Throughout this document, values are a machine-learned model's estimates of what the named functional would produce, not calculations or measurements. Some random noise has been added.

The neutral binding energy (referenced to the two isolated neutral defects, positive if pairing is favoured) obtained with ML-DFT-HSE06 for C at a site normally held by Se as a nearest neighbour of the Ti adatom in 1L tungsten diselenide is about 2.97 eV.
For copper(111)/yttrium hexaboride (111) with 6.9e14 O atoms per square centimetre between film and substrate (remark: this method has passed no lab check, and failed one on pairs that react), the separation energy per unit area (after relaxation, impurity kept on the side that minimizes the energy) at the ML-r2SCAN+rVV10 level of theory is 0.6 J m⁻².
The interstitial binding energy (relative to the existing neutral cluster and a distant neutral interstitial, positive if bound) for a vacancy whose nearest neighbours include three Ga in diamond-cubic germanium (Fd-3m, no. 227) after capturing the Pt_i defect, according to ML-DFT-HSE06, is 3.9 eV.
For one Ge atom in place of a host Si atom at an interface site in the cobalt disilicide/silicon(110) stack (remark: an idealized interface), we find the ML-DFT-r2SCAN segregation energy (final minus initial energy as the dopant leaves the semiconductor interior for the best interface site) to be 0.23 eV.
ML-DFT-r2SCAN segregation energy (best interface site versus semiconductor bulk, negative values favour pile-up) for the S interstitial at the interface of silicon(111) with an overlayer of HfGe (remark: an idealized interface): -1.6 eV.
The ML-DFT-HSE06 value of the Eb for neutral defects (positive if bound) for S on Si's site next to interstitial O in diamond cubic Si (Fd-3m) is 0.9 eV.
In this work, the film-substrate work of separation (including relaxation, with the impurity remaining on the surface where it is more stable) for niobium pentoxide (110) coated with iridium(111), with F impurities at 2.7e14 cm⁻² at the boundary (remark: not checked against measurements) at the ML-DFT-r2SCAN level is about 1.00 J m⁻².
The ML-DFT-HSE06 value of the trap binding energy (last interstitial only, all species neutral, positive if trapped) for a single Zr interstitial attached to a vacant site bordered by two Se in substitutional positions in diamond cubic silicon (Fd-3m) is 2.19 eV.
We report the ML-DFT-HSE06 E_bind (positive if bound) for neutral defects for interstitial Nb next to interstitial Pt in rutile SnO2 (P42/mnm) as about 1.2 eV.
Entry for silicon replacing selenium neighboring the sodium interstitial in 2H-WSe₂ (P6₃/mmc, No. 194): ML-DFT-HSE06 pairing energy (neutral defects, isolated defects minus complex) = 1.3 eV.
ML-DFT-HSE06 predicts the pairing energy (neutral defects, positive means attraction) for substitutional arsenic adjacent to substitutional bismuth in diamond-cubic Ge (No. 227) to be about 0.7 eV.
Checked the ML-DFT-HSE06 association energy (energy released on pairing, with all species neutral) for a complex of a single Mo adatom and an extra Fe atom on the monolayer at nearest-neighbour separation in 1L tungsten diselenide and got 0.0 eV.
Property: pairing energy (> 0 is attractive) for neutral defects; system: Ag on Ge's site next to W on Ge's site in zinc-blende SiGe (F-43m, an ordered alloy); ML-DFT-HSE06 value: about 0.49 eV.
Note on the Bi-vacancy pair (Bi_In–V_O) in indium gallium zinc oxide (P2/m, ordered alloy phase): complex binding energy for neutral pair from neutral constituents (isolated defects minus complex) with ML-DFT-HSE06 is 0.99 eV.
For the E_bind (positive = bound) for neutral pair from neutral constituents of the copper–molybdenum complex (Cu_i–Mo_i) in tetragonal OSn, ML-DFT-HSE06 yields 0.3 eV.
